Surrogate-model predictions

* monoclinic zirconium dioxide (P21/c, monoclinic), pair made of the cobalt interstitial and silicon incorporated on the zirconium sublattice: ML-predicted hybrid DFT (HSE06) E_bind for Si_Zr⁺¹ + Co_i⁺³ ⇌ (Si_Zr-Co_i)⁺⁴ (> 0 is attractive) 0.52 eV
* monoclinic hafnia, pair made of a vacancy on the hafnium sublattice and aluminum incorporated on the hafnium sublattice: ML-hybrid DFT (HSE06) E_bind for Al_Hf⁻¹ + V_Hf⁰ ⇌ (Al_Hf-V_Hf)⁻¹ (> 0 is attractive) 0.77 eV
* β-silicon carbide, pair made of the manganese interstitial and phosphorus incorporated on the silicon sublattice: ML-predicted hybrid DFT (HSE06) E_bind for P_Si⁺¹ + Mn_i⁺² ⇌ (P_Si-Mn_i)⁺³ (> 0 is attractive) -0.98 eV